Crystal, Space group, System, Method, Surface energy per unit area [J/m2]
In2Ti9N8, P-3m1, (01-12) surface, ML-r2SCAN, 1.5